Estimates for ideal, clean interfaces

[ML-r2SCAN+rVV10] Cmcm TiSi2(001) on I4/mmm Bi2O2Se(112) (remark: this method failed a lab check: work of separation): W_sep = 1.09 J m-2
[ML-r2SCAN+rVV10] P6_3/mmc Ti(0001) deposited on Fm-3m SrTe(100) (remark: this method failed a lab check: work of separation): W_sep = 1.14 J m-2
[ML-r2SCAN+rVV10] Fm-3m PbS(100) on P4mm BaTiO3(110): W_sep = 0.64 J m-2
[ML-r2SCAN+rVV10] I4/mmm NbGa3(101) deposited on P4_2/mnm RuO2(101): W_sep = 2.85 J m-2